compound, space group, method, distance to the next valence band [eV]
Fe4S7, P-1, ML-r2SCAN, 0.115
Cs4F3Cl, Cmmm, ML-r2SCAN+rVV10, 0.002